Estimated by a model fitted to DFT

When hexagonal Ru(0001) deposited on rhombohedral RbDyS₂(10-14) is calculated with ML-predicted r2SCAN+rVV10 (remark: this method failed a lab check: work of separation), the interfacial work of separation is 1.71 J/m^2. When cubic K₂PdCl₆(100) deposited on anti-Ruddlesden–Popper Ca₄Bi₂O(001) is calculated with ML-predicted r2SCAN+rVV10, the interfacial work of separation is 0.4 J/m^2. We ran ML-predicted r2SCAN+rVV10 on orthorhombic W₂C(010) deposited on WC-type MoP(10-10) and found that its interfacial work of separation is 4.11 J/m^2. When fcc Ag(100) deposited on C15 NdPt₂(100) is calculated with ML-predicted r2SCAN+rVV10, the interfacial work of separation is 2.28 J/m^2. When I4/mcm Hf2Ge(211) on R-3m Pt2Te3(0001) is calculated with ML-predicted r2SCAN+rVV10, the interfacial work of separation is 1.41 J/m^2. We ran ML-predicted r2SCAN+rVV10 on rhombohedral PdCoO₂(0001) deposited on orthorhombic Ag₃Sn(001) and found that its interfacial work of separation is 3.31 J/m^2. We ran ML-predicted r2SCAN+rVV10 on pyrite-type PdAs₂(111) deposited on rhombohedral PdCoO₂(0001) and found that its interfacial work of separation is 3.89 J/m^2. When F-43m GaAs(110) on Immm LiC(011) is calculated with ML-predicted r2SCAN+rVV10, the interfacial work of separation is 0.38 J/m^2. When I-42m V3S(110) on Fd-3m LuIr2(111) is calculated with ML-predicted r2SCAN+rVV10, the interfacial work of separation is 4.09 J/m^2. We ran ML-predicted r2SCAN+rVV10 on hexagonal ZnO(0001)A deposited on α-Cr₂O₃(01-12) and found that its interfacial work of separation is 1.24 J/m^2. When tetragonal Ta₄N₅(100) deposited on tetragonal NbAs(101) is calculated with ML-predicted r2SCAN+rVV10, the interfacial work of separation is 2.26 J/m^2. We ran ML-predicted r2SCAN+rVV10 on P63/mmc Cr2AlC(0001) on P63/mmc LaSeF(0001) (remark: this method failed a lab check: work of separation) and found that its interfacial work of separation is 1.19 J/m^2.